Calculated results with some random noise added

4H-SiC (P63mc), N on C's site next to Si on C's site
functional: approximate HSE06
+1/-1 thermodynamic level (from VBM): 2.83 eV

hexagonal La2O3 (P-3m1), nearest-neighbor pair of Si on the La site and N at an O site
functional: approximate HSE06
transition level for +2/0 relative to the VBM: 2.24 eV

monoclinic HfO2 (P21/c), complex of La substituting for Hf and the O vacancy at nearest-neighbour separation
functional: approximate HSE06
stabilization energy of the pair in La_Hf(-1) + v_O(+1) → La_Hf–v_O(0): 1.16 eV

Al2O3 (R-3c), germanium hopping via vacancies, corundum, on Al's site, paired with a vacancy of Al, charge -2
functional: approximate r2SCAN
hopping barrier for long-range diffusion (within the (0 0 1) plane): 1.93 eV

baddeleyite (ZrO2), N_O-N_O pair
functional: approximate HSE06
+2/+1 ionization level above the VBM: 2.57 eV

Si2N2O (Cmc21), diffusing Sn interstitials in the +2 charge state, orthorhombic
functional: approximate r2SCAN
diffusion barrier (along [0 0 1]): 1.05 eV

SnO, interstitially diffusing Ge carrying total charge 0, tetragonal
functional: approximate r2SCAN
migration energy (within the (0 0 1) plane): 0.23 eV

β-Si3N4, vacant Si site adjacent to a vacant N site
functional: approximate HSE06
+1/0 level relative to the VBM: 1.05 eV

bixbyite Y2O3, one H atom in an interstitial position and the H interstitial side by side
functional: approximate HSE06
binding energy, neutral complex from neutral partners: 4.25 eV

silicon, N_i defect directly beside C on the Si sublattice
functional: approximate HSE06
binding energy of the complex formed via C_Si(0) + N_i(0) → C_Si–N_i(0): 0.88 eV

c-BN, 1NN complex of the Be_B substitutional defect with the Be_B substitutional defect
functional: approximate HSE06
remark: a level of Be_B–Be_B(0) may be missing
transition level below conduction band (0/-1): 6.17 eV

β-Ga2O3 (C2/m), C on the O sublattice adjacent to a single Zn atom replacing Ga
functional: approximate HSE06
fixed-charge binding energy for C_O(+1) + Zn_Ga(-1) → C_O–Zn_Ga(0): 0.79 eV